Predictions of a model fitted to DFT for materials that may not exist (not calculations):

Within ML-r2SCAN+rVV10, non-crystalline strontium tantalum yttrium oxide (Ta/(Sr+Ta+Y) = 0.31, Y/(Sr+Ta+Y) = 0.18) (remark: a learned potential made the glass) is found to have a density ρ of 5.83 g/cm3.

Within ML-r2SCAN+rVV10, amorphous Hf75Sc20Si5 oxynitride with 45% N (remark: a learned potential made the glass) is found to have a density ρ of 8.61 g/cm3.

Within ML-r2SCAN+rVV10, non-crystalline GaPBaON (30.8 at.% Ga, 9.5 at.% P, 3 at.% Ba, 23.8 at.% O and 32.9 at.% N) (remark: a learned potential made the glass) is found to have a density ρ of 4.78 g/cm3.

non-crystalline Sn–In–S (43 at.% Sn, 9 at.% In and 48 at.% S) was studied in ML-r2SCAN+rVV10 (remark: a learned potential made the glass), where its density ρ equals 4.78 g/cm3.

non-crystalline indium zinc germanium oxide (Zn/(In+Zn+Ge) = 0.32, Ge/(In+Zn+Ge) = 0.06) was studied in ML-r2SCAN+rVV10 (remark: a learned potential made the glass), where its density ρ equals 6.42 g/cm3.

Within ML-r2SCAN+rVV10, non-crystalline yttrium zirconium hafnium oxide (Zr/(Y+Zr+Hf) = 0.15, Hf/(Y+Zr+Hf) = 0.13) (remark: a learned potential made the glass) is found to have a density ρ of 5.78 g/cm3.

Within ML-r2SCAN+rVV10, non-crystalline germanium yttrium lanthanum oxide (Y/(Ge+Y+La) = 0.15, La/(Ge+Y+La) = 0.08) (remark: a learned potential made the glass) is found to have a density ρ of 4.55 g/cm3.

non-crystalline (Hf0.85Zr0.15)O2 was studied in ML-r2SCAN+rVV10 (remark: a learned potential made the glass), where its density ρ equals 8.93 g/cm3.

Within ML-r2SCAN+rVV10, amorphous Si39Sb16Ga15S30 (remark: a learned potential made the glass) is found to have a density ρ of 3.58 g/cm3.

Within ML-r2SCAN+rVV10, non-crystalline gallium magnesium germanium oxide (Mg/(Ga+Mg+Ge) = 0.36, Ge/(Ga+Mg+Ge) = 0.14) (remark: a learned potential made the glass) is found to have a density ρ of 4.44 g/cm3.

non-crystalline Ge–Si–As–Te (5 at.% Ge, 27 at.% Si, 14 at.% As and 54 at.% Te) was studied in ML-r2SCAN+rVV10 (remark: a learned potential made the glass), where its density ρ equals 4.54 g/cm3.

non-crystalline HfLaSiON (19.8 at.% Hf, 15 at.% La, 5.7 at.% Si, 31.5 at.% O and 28 at.% N) was studied in ML-r2SCAN+rVV10 (remark: a learned potential made the glass), where its density ρ equals 7.58 g/cm3.

Within ML-r2SCAN meta-GGA, a-Mo–Si (64 at.% Mo and 36 at.% Si) (remark: a learned potential made the glass) is found to have a density ρ of 8.04 g/cm3.

non-crystalline SiYBAlON (25.5 at.% Si, 7.2 at.% Y, 3.4 at.% B, 1.9 at.% Al, 46.5 at.% O and 15.5 at.% N) was studied in ML-r2SCAN+rVV10 (remark: a learned potential made the glass), where its density ρ equals 3.11 g/cm3.

Within ML-r2SCAN+rVV10, amorphous Ge74Zn12Al9Ti5 oxide (remark: a learned potential made the glass) is found to have a density ρ of 3.94 g/cm3.

Within ML-r2SCAN+rVV10, non-crystalline hafnium titanium sodium oxide (Ti/(Hf+Ti+Na) = 0.25, Na/(Hf+Ti+Na) = 0.16) (remark: a learned potential made the glass) is found to have a density ρ of 7.31 g/cm3.

Within ML-r2SCAN+rVV10, non-crystalline tantalum titanium germanium niobium oxide (Ti/(Ta+Ti+Ge+Nb) = 0.25, Ge/(Ta+Ti+Ge+Nb) = 0.21, Nb/(Ta+Ti+Ge+Nb) = 0.06) (remark: a learned potential made the glass) is found to have a density ρ of 5.85 g/cm3.

Within ML-r2SCAN+rVV10, amorphous Si87B13 oxynitride with 43% N (remark: a learned potential made the glass) is found to have a density ρ of 2.54 g/cm3.

non-crystalline P–Te (19 at.% P and 81 at.% Te) was studied in ML-r2SCAN+rVV10 (remark: a learned potential made the glass), where its density ρ equals 5.34 g/cm3.

Within ML-r2SCAN meta-GGA, a-Fe–Ga–P (74 at.% Fe, 10 at.% Ga and 16 at.% P) (remark: a learned potential made the glass) is found to have a density ρ of 7.28 g/cm3.

non-crystalline gallium lead indium boron oxide (Pb/(Ga+Pb+In+B) = 0.26, In/(Ga+Pb+In+B) = 0.22, B/(Ga+Pb+In+B) = 0.14) was studied in ML-r2SCAN+rVV10 (remark: a learned potential made the glass), where its density ρ equals 6.23 g/cm3.

Within ML-r2SCAN+rVV10, amorphous Si36Al34Hf25Ti5 oxide (remark: a learned potential made the glass) is found to have a density ρ of 4.45 g/cm3.

Within ML-r2SCAN meta-GGA, amorphous Fe83Sb17 (remark: a learned potential made the glass) is found to have a density ρ of 7.74 g/cm3.

Within ML-r2SCAN meta-GGA, amorphous Fe70Co18B8P4 (remark: a learned potential made the glass) is found to have a density ρ of 7.62 g/cm3.

Within ML-r2SCAN+rVV10, amorphous Si52Hf48 oxide (remark: a learned potential made the glass) is found to have a density ρ of 5.39 g/cm3.

Within ML-r2SCAN+rVV10, amorphous Ir49P39Ta12 oxide (remark: a learned potential made the glass) is found to have a density ρ of 5.73 g/cm3.

Within ML-r2SCAN+rVV10, amorphous Sn68Si23Sb9 oxide (remark: a learned potential made the glass) is found to have a density ρ of 5.48 g/cm3.

Within ML-r2SCAN+rVV10, amorphous Ge44B31P19Ba6 oxide (remark: a learned potential made the glass) is found to have a density ρ of 3.23 g/cm3.

non-crystalline In-Zn-Ga-O (cation ratio In:Zn:Ga = 67:27:6) was studied in ML-r2SCAN+rVV10 (remark: a learned potential made the glass), where its density ρ equals 6.54 g/cm3.

Within ML-r2SCAN+rVV10, non-crystalline Sb–Te–S (33 at.% Sb, 25 at.% Te and 42 at.% S) (remark: a learned potential made the glass) is found to have a density ρ of 4.72 g/cm3.

Within ML-r2SCAN meta-GGA, amorphous Co33Fe27Zr32Ca8 (remark: a learned potential made the glass) is found to have a density ρ of 6.72 g/cm3.

Within ML-r2SCAN+rVV10, amorphous Ga18Si19Ge10Te53 (remark: a learned potential made the glass) is found to have a density ρ of 4.84 g/cm3.